A fitted model's guesses for materials that may not exist

ML-r2SCAN gives Ag2Ga2Mg (C2/m) a bulk modulus B_0 of 74 GPa. ML-r2SCAN+rVV10 gives BeBiHgTeZr2 (P1) a bulk modulus B_0 of 79 GPa. ML-r2SCAN gives Sc3Ni8Hg (R3m) a bulk modulus B_0 of 159 GPa. ML-r2SCAN gives CuLiO6Ta2 (R3) a bulk modulus B_0 of 161 GPa.